Machine-learning estimates, not calculations

ML-estimated r2SCAN+rVV10 run on film of PtS(001) on SrZrN₂(101̄4) finished: work per unit area to separate the interface into two free surfaces = 0.99 J m-2
ML-estimated r2SCAN+rVV10 run on film of Hf₂Ge(211) on Ta₂C(0001) finished: work per unit area to separate the interface into two free surfaces = 4.55 J m-2
ML-estimated r2SCAN+rVV10 run on film of TmAu(111) on NiSi₂(111) finished: work per unit area to separate the interface into two free surfaces = 2.67 J m-2
ML-estimated r2SCAN+rVV10 run on film of Bi₂In₄S₉(100) on SiS₂(010) finished: work per unit area to separate the interface into two free surfaces = 0.16 J m-2
ML-estimated r2SCAN+rVV10 run on Fm-3m PtSn2(111) on Pm-3m PrHg(100) finished: work per unit area to separate the interface into two free surfaces = 2.32 J m-2
ML-estimated r2SCAN+rVV10 run on film of Al₂Ge₂O₇(100) on cubic C(100) finished: work per unit area to separate the interface into two free surfaces = 2.27 J m-2
ML-estimated r2SCAN+rVV10 run on film of Co₂MnGa(111) on Au(111) finished: work per unit area to separate the interface into two free surfaces = 3.22 J m-2
ML-estimated r2SCAN+rVV10 run on film of CoSi(100) on Ag₂F(011̄1) finished: work per unit area to separate the interface into two free surfaces = 1.96 J m-2
ML-estimated r2SCAN+rVV10 run on P-3m1 PtTe2(0001) on Pm-3m NdZn(111) finished: work per unit area to separate the interface into two free surfaces = 1.96 J m-2
ML-estimated r2SCAN+rVV10 run on film of Ba₃SnO(100) on InNbO₄(110) (remark: this method failed a lab check: work of separation) finished: work per unit area to separate the interface into two free surfaces = 2.47 J m-2
ML-estimated r2SCAN+rVV10 run on film of Nb₆C₅(110) on Ta₄N₅(100) finished: work per unit area to separate the interface into two free surfaces = 2.84 J m-2
ML-estimated r2SCAN+rVV10 run on La(111) on NiSi(011) (MnP structure) (remark: this method has passed no lab check, and failed one on pairs that react) finished: reversible work per unit area to separate the interface into two free surfaces = 3.13 J m-2
ML-estimated r2SCAN+rVV10 run on P6/mmm SrPd5(10-10) on P63/mmc Pt2Si3(0001) finished: work per unit area to separate the interface into two free surfaces = 3.94 J m-2
ML-estimated r2SCAN+rVV10 run on film of Bi(011̄2) on Ca₂Si(100) (remark: this method failed a lab check: work of separation) finished: work per unit area to separate the interface into two free surfaces = 1.07 J m-2
ML-estimated r2SCAN+rVV10 run on film of InPS₄(100) on Cu₂CdGeSe₄(001) finished: work per unit area to separate the interface into two free surfaces = 0.27 J m-2
ML-estimated r2SCAN+rVV10 run on film of PtP₂(110) on WSe₂(0001) finished: work per unit area to separate the interface into two free surfaces = 0.35 J m-2
ML-estimated r2SCAN+rVV10 run on Fm-3m Ag(100) on Pnma ZrPtGe(101) finished: work per unit area to separate the interface into two free surfaces = 2.21 J m-2
ML-estimated r2SCAN+rVV10 run on film of LaGaO₃(100) on NaCl(110) finished: work per unit area to separate the interface into two free surfaces = 1 J m-2
ML-estimated r2SCAN+rVV10 run on film of Rh(111) on Nb₃Sn(110) finished: work per unit area to separate the interface into two free surfaces = 5.44 J m-2
ML-estimated r2SCAN+rVV10 run on Fd-3m TiW(110) [bcc (110)] on P42/mnm TaO2(100) finished: work per unit area to separate the interface into two free surfaces = 2.79 J m-2
ML-estimated r2SCAN+rVV10 run on film of Th(111) on K₃Bi(0001) (remark: this method failed a lab check: work of separation) finished: work per unit area to separate the interface into two free surfaces = 0.69 J m-2
ML-estimated r2SCAN+rVV10 run on film of TiW(100) [bcc (100)] on PdHg(101) finished: work per unit area to separate the interface into two free surfaces = 3.31 J m-2
ML-estimated r2SCAN+rVV10 run on film of CoSn₂(101) on HfB₁₂(110) finished: work per unit area to separate the interface into two free surfaces = 2.57 J m-2
ML-estimated r2SCAN+rVV10 run on film of Sr₄P₂O(001) on trigonal SiO₂(101̄1) finished: work per unit area to separate the interface into two free surfaces = 2.24 J m-2